{"formula": "rhombohedral NaInSe2(10-11) covered by cubic PbTiO3(110), lattice match 2", "xc": "ML-r2SCAN+rVV10", "remark": "this method failed a lab check", "ideal work of separation [J m-2]": 0.66}
{"formula": "cubic Si(110) covered by rhombohedral BiFeO3(11-20), lattice match 3", "xc": "ML-r2SCAN+rVV10", "remark": "this method failed a lab check", "ideal work of separation [J m-2]": 2.74}
{"formula": "half-Heusler HoAuSn(110) covered by antifluorite Li2O(111), lattice match 2", "xc": "ML-r2SCAN+rVV10", "remark": "this method failed a lab check", "ideal work of separation [J m-2]": 0.74}
{"formula": "monoclinic V2O5(001) covered by cubic ScPd3(111)", "xc": "ML-r2SCAN+rVV10", "remark": "this method failed a lab check", "ideal work of separation [J m-2]": 2.02}
{"formula": "cubic Sc3InN(100) covered by rock-salt GdSb(100)", "xc": "ML-r2SCAN+rVV10", "remark": "this method failed a lab check", "ideal work of separation [J m-2]": 1.61}
{"formula": "rhombohedral Al4C3(0001) covered by cubic Ca3SnO(100)", "xc": "ML-r2SCAN+rVV10", "remark": "this method failed a lab check", "ideal work of separation [J m-2]": 0.86}
{"formula": "α-Cr2O3(01-12) covered by rock-salt LiI(100)", "xc": "ML-r2SCAN+rVV10", "remark": "this method failed a lab check", "ideal work of separation [J m-2]": 0.80}
{"formula": "trigonal Sb2Te(0001) covered by cubic Ba3SnO(110)", "xc": "ML-r2SCAN+rVV10", "remark": "this method failed a lab check", "ideal work of separation [J m-2]": 0.90}
{"formula": "C2/m Al2O3(100) on I-42m Cu2CdGeSe4(001)", "xc": "ML-r2SCAN+rVV10", "remark": "this method failed a lab check", "ideal work of separation [J m-2]": 0.41}
{"formula": "tetragonal Ta5Si3(110) covered by fcc Pd(100)", "xc": "ML-r2SCAN+rVV10", "remark": "this method failed a lab check", "ideal work of separation [J m-2]": 5.49}
{"formula": "tetragonal AlInP2(100) [zincblende (110)] covered by trigonal Si3N4(10-10)", "xc": "ML-r2SCAN+rVV10", "remark": "this method failed a lab check", "ideal work of separation [J m-2]": 2.02}
{"formula": "P-4m2 Si3Ge(112) [diamond structure (110)] on P3221 SiO2(10-10)", "xc": "ML-r2SCAN+rVV10", "remark": "this method failed a lab check", "ideal work of separation [J m-2]": 2.62}
{"formula": "monoclinic Ni3Sn4(001) covered by hexagonal LaCu2(0001)", "xc": "ML-r2SCAN+rVV10", "remark": "this method failed a lab check", "ideal work of separation [J m-2]": 2.44}
{"formula": "tetragonal CuInS2(110) covered by L12 NbIr3(111), lattice match 2", "xc": "ML-r2SCAN+rVV10", "remark": "this method failed a lab check", "ideal work of separation [J m-2]": 2.32}
{"formula": "tetragonal SnO2(101) covered by orthorhombic Pd2B(110), lattice match 3", "xc": "ML-r2SCAN+rVV10", "remark": "this method failed a lab check", "ideal work of separation [J m-2]": 1.71}
{"formula": "fcc Cu(100) covered by cubic TiPtSn(100), lattice match 3", "xc": "ML-r2SCAN+rVV10", "remark": "this method failed a lab check", "ideal work of separation [J m-2]": 2.79}
{"formula": "tetragonal SnO2(110) covered by trigonal SrMg2As2(10-11), lattice match 2", "xc": "ML-r2SCAN+rVV10", "remark": "this method failed a lab check", "ideal work of separation [J m-2]": 1.12}
{"formula": "trigonal SrZn2As2(0001) covered by α-Ga(111)", "xc": "ML-r2SCAN+rVV10", "remark": "this method failed a lab check", "ideal work of separation [J m-2]": 1.05}
{"formula": "cubic GaAs(110) covered by hexagonal Ru(10-10)", "xc": "ML-r2SCAN+rVV10", "remark": "this method failed a lab check", "ideal work of separation [J m-2]": 2.98}
{"formula": "hexagonal BN(0001) covered by monoclinic BiVO4(11-1)", "xc": "ML-r2SCAN+rVV10", "remark": "this method failed a lab check", "ideal work of separation [J m-2]": 0.32}
{"formula": "orthorhombic RuAs2(101) covered by hexagonal Ru(10-10)", "xc": "ML-r2SCAN+rVV10", "remark": "this method failed a lab check", "ideal work of separation [J m-2]": 4.00}
{"formula": "P63/mmc RhTe(10-10) on P4mm BaTiO3(110), fit 2", "xc": "ML-r2SCAN+rVV10", "remark": "this method failed a lab check", "ideal work of separation [J m-2]": 0.41}
{"formula": "cubic In2O3(100) covered by cubic NaCl(100)", "xc": "ML-r2SCAN+rVV10", "remark": "this method failed a lab check", "ideal work of separation [J m-2]": 0.80}
{"formula": "tetragonal PbTiO3(210) covered by tetragonal TeO2(101)", "xc": "ML-r2SCAN+rVV10", "remark": "this method failed a lab check", "ideal work of separation [J m-2]": 1.06}